Estimated by a model fitted to DFT

4H-SiC, Ag(Si)-N(Si) complex by ML-predicted hybrid DFT (HSE06) (remark: shallow levels aren't counted) → transition level below conduction band (+1/0) 2.68 eV
ZnTe (F-43m), Mn on Zn's site next to Na on Zn's site by surrogate hybrid DFT (HSE06) → binding energy (positive if they attract) (Mn_Zn(-1) + Na_Zn(-1) → Mn_Zn–Na_Zn(-2)) -0.3 eV